Predictions of a model fitted to DFT for possibly hypothetical materials:

a LaPt$_5$ contact on diamond(111) was studied in ML-r²SCAN with HSE06 band edges (remark: this method failed a lab check), where its electron barrier equals 4.15 eV. a MoIr$_3$ contact on 4H-SiC(000$\bar{1}$) was studied in ML-r²SCAN with HSE06 band edges (remark: this method failed a lab check), where its electron barrier equals 1.06 eV. a Pd contact on AlGaN$_2$(000$\bar{1}$) was studied in ML-r²SCAN with HSE06 band edges (remark: this method failed a lab check), where its electron barrier equals 2.43 eV. a ScGa contact on Ga$_2$AsSb(110) was studied in ML-r²SCAN with HSE06 band edges (remark: this method failed a lab check), where its electron barrier equals -0.03 eV. HfRh on GaN(000-1) was studied in ML-r²SCAN with HSE06 band edges (remark: this method failed a lab check), where its electron barrier equals 0.75 eV. Within ML-r²SCAN with HSE06 band edges, NbRh on In2AsP(001) (remark: this method failed a lab check) is found to have an electron barrier of -0.02 eV. Within ML-r²SCAN with HSE06 band edges, a Fe contact on 3C-SiC(001) (remark: this method failed a lab check) is found to have an electron barrier of 0.42 eV. Within ML-r²SCAN with HSE06 band edges, a PtTe$_2$ contact on Ge(001) (remark: this method failed a lab check) is found to have an electron barrier of 0.57 eV. a GdB$_2$ contact on Ge(111) was studied in ML-r²SCAN with HSE06 band edges (remark: this method failed a lab check; 4f levels left out), where its electron barrier equals 0.46 eV. an YCu$_2$ contact on ZnTe(001) was studied in ML-r²SCAN with HSE06 band edges (remark: this method failed a lab check), where its electron barrier equals 0.79 eV. Within ML-r²SCAN with HSE06 band edges, a Zr$_2$Pd contact on O-terminated diamond(111) (remark: this method failed a lab check) is found to have an electron barrier of 3.64 eV. Sc5Si3 on Ga2AsSb(110) was studied in ML-r²SCAN with HSE06 band edges (remark: this method failed a lab check), where its electron barrier equals 0.00 eV. Within ML-r²SCAN with HSE06 band edges, a CaSi contact on AlGaN$_2$(0001) (remark: this method failed a lab check) is found to have an electron barrier of 0.68 eV. Within ML-r²SCAN with HSE06 band edges, a CrP$_2$ contact on 6H-SiC(0001) (remark: this method failed a lab check) is found to have an electron barrier of 0.58 eV. a MoIr contact on ZnO(10$\bar{1}$0) was studied in ML-r²SCAN with HSE06 band edges (remark: this method failed a lab check), where its electron barrier equals 0.04 eV. a Zr$_2$Ni contact on GaN(000$\bar{1}$) was studied in ML-r²SCAN with HSE06 band edges (remark: this method failed a lab check), where its electron barrier equals 0.51 eV. a ScGa$_2$ contact on 6H-SiC(000$\bar{1}$) was studied in ML-r²SCAN with HSE06 band edges (remark: this method failed a lab check), where its electron barrier equals 1.08 eV. a Sc$_5$Si$_3$ contact on diamond(001) was studied in ML-r²SCAN with HSE06 band edges (remark: this method failed a lab check), where its electron barrier equals 3.96 eV. Within ML-r²SCAN with HSE06 band edges, a Ta$_2$Co contact on O-terminated diamond(110) (remark: this method failed a lab check) is found to have an electron barrier of 3.08 eV. Within ML-r²SCAN with HSE06 band edges, a CuGa$_2$ contact on GaN(10$\bar{1}$0) (remark: this method failed a lab check) is found to have an electron barrier of 1.00 eV. a PtZn contact on Si(001) was studied in ML-r²SCAN with HSE06 band edges (remark: this method failed a lab check), where its electron barrier equals 0.61 eV. Hf on c-BN(001) was studied in ML-r²SCAN with HSE06 band edges (remark: this method failed a lab check), where its electron barrier equals 3.15 eV. Within ML-r²SCAN with HSE06 band edges, an YSb contact on c-BN(001) (remark: this method failed a lab check) is found to have an electron barrier of 3.61 eV. Within ML-r²SCAN with HSE06 band edges, a Ti$_3$AlC$_2$ contact on 3C-SiC(110) (remark: this method failed a lab check) is found to have an electron barrier of 0.48 eV. a CoAl contact on GaN(000$\bar{1}$) was studied in ML-r²SCAN with HSE06 band edges (remark: this method failed a lab check), where its electron barrier equals 0.20 eV. Within ML-r²SCAN with HSE06 band edges, a TaNi$_3$ contact on c-BN(110) (remark: this method failed a lab check) is found to have an electron barrier of 3.03 eV. a TiCu contact on Si(001) was studied in ML-r²SCAN with HSE06 band edges (remark: this method failed a lab check), where its electron barrier equals 0.30 eV. Within ML-r²SCAN with HSE06 band edges, Mo2N on ZnO(10-10) (remark: this method failed a lab check) is found to have an electron barrier of 0.01 eV. NiAl on AlGaN2(10-10) was studied in ML-r²SCAN with HSE06 band edges (remark: this method failed a lab check), where its electron barrier equals 1.86 eV. a VSi$_2$ contact on ZnO(10$\bar{1}$0) was studied in ML-r²SCAN with HSE06 band edges (remark: this method failed a lab check), where its electron barrier equals -0.15 eV. a Ca contact on AlGaN$_2$(000$\bar{1}$) was studied in ML-r²SCAN with HSE06 band edges (remark: this method failed a lab check), where its electron barrier equals 2.03 eV. a ZrB$_{12}$ contact on AlGaAs$_2$(110) was studied in ML-r²SCAN with HSE06 band edges (remark: this method failed a lab check), where its electron barrier equals 0.64 eV.